Estimated by a model fitted to DFT

[ML-HSE] 2H-MoS2 (space group P63/mmc), Al on Mo's site next to interstitial Be (remark: shallow levels aren't counted): transition level above valence band (0/-1) = 0.43 eV
[ML-predicted HSE] B1 MgO, C_O-Zr_Mg associate (remark: shallow levels aren't counted): transition level above valence band (0/-1) = 6.11 eV
[ML-estimated r²SCAN] monoclinic ZrO2 (space group #14), diffusion of interstitial Mg, q=0: migration barrier = 2.16 eV
[ML-HSE] 4H-SiC, Te_Si-V_Si associate (remark: shallow levels aren't counted): transition level above valence band (+1/0) = 1.49 eV
[ML-predicted HSE] anatase (TiO2), C_i-Cr_i associate: binding energy (positive if they attract) (C_i(0) + Cr_i(+1) → C_i–Cr_i(+1)) = 0.97 eV
[ML-r²SCAN] β-Ga2O3 (space group #12), diffusion of interstitial Mo, q=+6: migration barrier = 1.96 eV
[estimated HSE] diamond (C), Ag_C-Ga_C associate (remark: shallow levels aren't counted): transition level above valence band (0/-1) = 2.17 eV
[ML-predicted HSE] B4 ZnO, F_O-Zn_i associate (remark: shallow levels aren't counted): transition level above valence band (+3/+1) = 2.13 eV
[ML-estimated HSE] β-Si3N4, In_Si-Y_Si associate: binding energy (positive if they attract) (Fermi level at the conduction band's bottom) = -0.7 eV
[ML-predicted r²SCAN] orthorhombic YF3 (space group #62), diffusion of interstitial S, q=-2: migration barrier = 1.19 eV
[ML-estimated HSE] zincblende InP (space group #216), Ge_In-O_P associate: binding energy (positive if they attract) (Ge_In(+1) + O_P(0) + e⁻ → Ge_In–O_P(0)) = 0.91 eV
[surrogate r²SCAN] zincblende ZnSe (space group #216), V_Zn-mediated Hf_Zn diffusion, q=0: migration barrier = 1.61 eV